## a-Si-Ca-K-O (cation ratio Si:Ca:K = 55:37:8)
ML-r²SCAN with HSE06's shift results
remark: a learned potential made the glass; this method failed a lab check
estimated Tauc gap: 6.28 eV

## a-Sb-Se-As (26 at.% Se and 22 at.% As, balance Sb)
ML-r²SCAN with HSE06's shift results
remark: a learned potential made the glass; this method failed a lab check
estimated Tauc gap: 0.41 eV

## a-Hf$_{19.8}$Si$_{19}$O$_{28.8}$N$_{32.5}$
ML-r²SCAN with HSE06's shift results
remark: a learned potential made the glass; this method failed a lab check
estimated Tauc gap: 3.76 eV

## a-Ge-Te-Sr-Se (21 at.% Te, 8 at.% Sr and 6 at.% Se, balance Ge)
ML-r²SCAN with HSE06's shift results
remark: a learned potential made the glass; this method failed a lab check
estimated Tauc gap: 0.51 eV

## amorphous Sn36Al32Ba26Si6 oxide
ML-r²SCAN with HSE06's shift results
remark: a learned potential made the glass; this method failed a lab check
estimated Tauc gap: 3.64 eV

## a-La-Te-B-O (cation ratio La:Te:B = 57:36:7)
ML-r²SCAN with HSE06's shift results
remark: a learned potential made the glass; this method failed a lab check
estimated Tauc gap: 3.86 eV

## a-Ti-Al-Hf-O (cation ratio Ti:Al:Hf = 52:27:21)
ML-r²SCAN with HSE06's shift results
remark: a learned potential made the glass; this method failed a lab check
estimated Tauc gap: 4.18 eV

## a-Ba-Ti-La-O (cation ratio Ba:Ti:La = 81:10:9)
ML-r²SCAN with HSE06's shift results
remark: a learned potential made the glass; this method failed a lab check
estimated Tauc gap: 3.84 eV

## amorphous Hf59Ni41 oxide
ML-r²SCAN with HSE06's shift results
remark: a learned potential made the glass; this method failed a lab check
estimated Tauc gap: 4.65 eV

## amorphous Si94N6 oxide
ML-r²SCAN with HSE06's shift results
remark: a learned potential made the glass; this method failed a lab check
estimated Tauc gap: 7.59 eV

## a-Al-Si-O (cation ratio Al:Si = 78:22)
ML-r²SCAN with HSE06's shift results
remark: a learned potential made the glass; this method failed a lab check
estimated Tauc gap: 5.84 eV

## a-Se-Sb-Ga (24 at.% Sb and 21 at.% Ga, balance Se)
ML-r²SCAN with HSE06's shift results
remark: a learned potential made the glass; this method failed a lab check
estimated Tauc gap: 1.25 eV

## a-Sn-Zn-Ge-O (cation ratio Sn:Zn:Ge = 72:18:10)
ML-r²SCAN with HSE06's shift results
remark: a learned potential made the glass; this method failed a lab check
estimated Tauc gap: 2.27 eV

## amorphous B47Co26Y18Si9 oxide
ML-r²SCAN with HSE06's shift results
remark: a learned potential made the glass; this method failed a lab check
estimated Tauc gap: 4.57 eV

## amorphous Ta46Ti33Bi21 oxide
ML-r²SCAN with HSE06's shift results
remark: a learned potential made the glass; this method failed a lab check
estimated Tauc gap: 4.08 eV

## amorphous Ni oxynitride with 64% N
ML-r²SCAN with HSE06's shift results
remark: a learned potential made the glass; this method failed a lab check
estimated Tauc gap: 2.74 eV